Neural-network predictions for materials that may not exist (not calculations).

Calculations on Co3Ac2S2 (R-3m) with ML-DFT (r2SCAN) yield an electronic DOS at the Fermi energy of 0.285 per eV per atom.

Calculations on La$_2$MgPd$_3$Sn$_4$ (P$\bar{4}$m2, #115) with ML-DFT (r2SCAN) yield an electronic DOS at the Fermi energy of 0.396 per eV per atom.

With ML-DFT (r2SCAN), we obtain for La$_5$Ti$_3$O$_8$ (R$\bar{3}$m, #166) an electronic DOS at the Fermi energy of 0.304 per eV per atom.

Calculations on Ca$_8$Bi$_5$Sb (I$\bar{4}$, #82) with ML-r2SCAN+rVV10 yield an electronic DOS at the Fermi energy of 0.643 per eV per atom.

With ML-DFT (r2SCAN), we obtain for LaGa$_2$Sn (P4/mmm, #123) an electronic DOS at the Fermi energy of 0.491 per eV per atom.

Calculations on Sc$_{11}$Zn$_{10}$In$_6$Pd (R$\bar{3}$m, #166) with ML-DFT (r2SCAN) yield an electronic DOS at the Fermi energy of 0.511 per eV per atom.

Calculations on La$_2$Pd$_2$Au (Immm, #71) with ML-DFT (r2SCAN) yield an electronic DOS at the Fermi energy of 0.690 per eV per atom.

Calculations on NaLa$_2$Pd$_3$ (Cmcm, #63) with ML-DFT (r2SCAN) yield an electronic DOS at the Fermi energy of 0.539 per eV per atom.

Calculations on LaZr$_4$Co$_5$ (P4/mmm, #123) with ML-DFT (r2SCAN) yield an electronic DOS at the Fermi energy of 0.497 per eV per atom.

With ML-DFT (r2SCAN), we obtain for Hf$_2$RuIrZr$_2$ (Pmc2$_1$, #26) an electronic DOS at the Fermi energy of 0.80 per eV per atom.

Calculations on Eu5Pt2 (C2/c) with ML-DFT (r2SCAN) yield an electronic DOS at the Fermi energy of 0.79 per eV per atom.

Calculations on ScTcGa (Imma, #74) with ML-DFT (r2SCAN) yield an electronic DOS at the Fermi energy of 0.656 per eV per atom.

With ML-DFT (r2SCAN), we obtain for EuPtTiTe5 (Cm) an electronic DOS at the Fermi energy of 0.484 per eV per atom.

Calculations on La$_{12}$Ge$_3$Sb$_4$Te$_2$Se$_3$ (C2/m, #12) with ML-r2SCAN+rVV10 yield an electronic DOS at the Fermi energy of 0.261 per eV per atom.

Calculations on Ta$_3$Ti$_2$Mn$_6$W (P4/mmm, #123) with ML-DFT (r2SCAN) yield an electronic DOS at the Fermi energy of 0.302 per eV per atom.

Calculations on Sr$_2$Mg$_3$Zn$_2$ (C2/m, #12) with ML-DFT (r2SCAN) yield an electronic DOS at the Fermi energy of 0.567 per eV per atom.